Approximate values from a learned model for materials that may not exist (not simulated directly).

Formula	Method	Remark	ε(0)
68.8HfO2-23.7TiO2-7.5Ta2O5 glass (mol%)	ML-DFT-r2SCAN	a learned potential made the glass	20.9
67.7SiO2-15.4ZrO2-14.4CaO-2.6B2O3 glass (mol%)	ML-DFT-r2SCAN	a learned potential made the glass	6.68
amorphous Si58Na22Zr15Ti5 oxide	ML-DFT-r2SCAN	a learned potential made the glass	6.96
amorphous Te64Pb36 oxide	ML-DFT-r2SCAN	a learned potential made the glass	21.8
58.1Nb2O5-32.4Ta2O5-9.5ZrO2 glass (mol%)	ML-DFT-r2SCAN	a learned potential made the glass	22.0
Al0.44Hf0.32Si0.14B0.1O1.034N0.464 glass	ML-DFT-r2SCAN	a learned potential made the glass	12.1
40.9B2O3-48.5SiO2-10.6Li2O glass (mol%)	ML-DFT-r2SCAN	a learned potential made the glass	4.25
40.2WO3-24.6SiO2-23.5TiO2-11.7Al2O3 glass (mol%)	ML-DFT-r2SCAN	a learned potential made the glass	8.5
amorphous Al82Hf18 oxynitride with 25% N	ML-DFT-r2SCAN	a learned potential made the glass	11.3
amorphous As83P11Bi6 oxide	ML-DFT-r2SCAN	a learned potential made the glass	9.6
amorphous Ba67Hf27Bi6 oxide	ML-DFT-r2SCAN	a learned potential made the glass	16.2
82.4GeO2-13.5Nb2O5-4.1Al2O3 glass (mol%)	ML-DFT-r2SCAN	a learned potential made the glass	7.8